Properties predicted by machine learning:

When Zn10Te5Se3S2 in P-1 (temperature: 300) is calculated with ML-r2SCAN, the r2SCAN-BTE orientationally averaged lattice thermal conductivity at 300 K in the isotopically pure limit is 7.6 W m-1 K-1.
When Ca4BiSbS in Cmcm is calculated with ML-r2SCAN+rVV10, the r2SCAN-BTE orientationally averaged lattice thermal conductivity at 300 K in the isotopically pure limit is 1.75 W m-1 K-1.
When GaBSb2 in P1 is calculated with ML-r2SCAN+rVV10, the r2SCAN-BTE orientationally averaged lattice thermal conductivity at 300 K in the isotopically pure limit is 27.7 W m-1 K-1.
We ran ML-r2SCAN+rVV10 on ordered Ca0.5Sr2.5Bi2 in P-3m1 and found that its r2SCAN-BTE orientationally averaged lattice thermal conductivity at 300 K in the isotopically pure limit is 0.85 W m-1 K-1.
When Na2OsO3 in P63/mcm (at 300 K) is calculated with ML-r2SCAN, the lattice thermal conductivity κ_pure of isotopically pure material is 6.4 W m-1 K-1.
When Li2MoO4 in C2/m (at 300 K) is calculated with ML-r2SCAN+U, the lattice thermal conductivity κ_pure of isotopically pure material is 3.4 W m-1 K-1.
We ran ML-r2SCAN on ordered CaSe0.5S0.5 in Pna2_1 and found that its r2SCAN-BTE orientationally averaged lattice thermal conductivity at 300 K in the isotopically pure limit is 4.0 W m-1 K-1.
We ran ML-r2SCAN+rVV10 on NaAgIn2S4 in Imma (temperature: 300) and found that its r2SCAN-BTE orientationally averaged lattice thermal conductivity at 300 K in the isotopically pure limit is 1.39 W m-1 K-1.
When Ca2WTeO8 in I-4 (temperature: 300) is calculated with ML-r2SCAN, the r2SCAN-BTE orientationally averaged lattice thermal conductivity at 300 K in the isotopically pure limit is 2.48 W m-1 K-1.
When Sc3In5O12 in Cm (temperature: 300) is calculated with ML-r2SCAN, the r2SCAN-BTE orientationally averaged lattice thermal conductivity at 300 K in the isotopically pure limit is 7.7 W m-1 K-1.
We ran ML-r2SCAN+U on NiFeO3 in R3 (at 300 K) and found that its lattice thermal conductivity κ_pure of isotopically pure material is 12.3 W m-1 K-1.
When AcPO4 in P21/c (at 300 K) is calculated with ML-r2SCAN, the lattice thermal conductivity κ_pure of isotopically pure material is 2.67 W m-1 K-1.